Learned estimates of DFT results (not simulated directly):

Formula; Symmetry; Method; Density of states at the Fermi energy [per eV per atom]
Ge6SnBi2; I4mm; ML-DFT-r2SCAN; 0.235
Rh5NiIn6Y6La; Pmc21; ML-DFT-r2SCAN; 0.664
Zn2CuIn; P-43m; ML-DFT-r2SCAN; 0.242
AuPdSn2In2Zr3; P3m1; ML-DFT-r2SCAN; 0.425
Sn3Ir9Y3As2; Pm; ML-DFT-r2SCAN; 0.367
Pd4SiSb; Pnma; ML-DFT-r2SCAN; 0.294
ordered Mg9Al0.5Ga0.5Bi2; P-3m1; ML-DFT-r2SCAN; 0.347
CuSc3Si2; Pnma; ML-DFT-r2SCAN; 0.596
Ru2Y2Si; C2/c; ML-DFT-r2SCAN; 0.413
YSrSi; P4/nmm; ML-DFT-r2SCAN; 0.221
BiGa2La6; Immm; ML-DFT-r2SCAN; 0.78
Ga6Fe6U; Immm; ML-DFT-r2SCAN; 0.554
BaMg3Ru; Pm-3m; ML-DFT-r2SCAN; 0.516
Al3Zr4Ca; P4/mmm; ML-DFT-r2SCAN; 0.671
In2Ba2Sr; P4/mbm; ML-DFT-r2SCAN; 0.77
Mg8CoSi3As8Ir3Ru; P4mm; ML-DFT-r2SCAN; 0.214